- Bi(0001) on TiSi2(010) (C49 structure): ML-r²SCAN+rVV10 (remark: this method failed a lab check) W$_{ad}$ (capped at 2γ_metal) 0.62 J m⁻²